Estimates for ideal, clean interfaces

cubic HoTe(100)/cubic DyH₂(111) stack; ML-r2SCAN+rVV10; work of separation: 1.04 J/m²
Pn-3m SiC2N4(110) on P63/mmc TlInS2(0001); ML-r2SCAN+rVV10; work of separation: 0.17 J/m²